These calculated values have been blurred a little, so none is exact

approximate HSE gives the complex formed by a Ge dopant on a Ga site and a Mn dopant on a Ga site in alpha-gallium mononitride a binding energy (energy released on pairing) for EF = Ev + Eg/2 of 0.72 eV.
approximate HSE gives C on O's site next to Nb on Hf's site in monoclinic HfO2 (space group P21/c) a binding energy (energy released on pairing) for C_O^•• + Nb_Hf^• → (C_O-Nb_Hf)^••• of 0.76 eV.